Estimates, from a fitted model

For each compound: ML-estimated in-plane lattice constant [ångströms]; ML-estimated bulk modulus [GPa]
TmBaO4 (space group I41/amd) = 5.22, 89
Rb3PbBr5 (space group P41) = 10.4, 11.3
CaRh2Ge0.2Si1.8 (space group I4/mmm) = 4.19, 123
Ce4HRh (space group F-43m) = 10.3, 44.0
Tm1.95Sn0.05O3.021 (space group Ia-3) = 10.9, 152
Ce3MoCl3O6 (space group P63/m) = 9.4, 95
Ni10GdSi2 (space group P4/nmm) = 8.1, 185
TiNi2Ge (space group Fm-3m) = 5.90, 169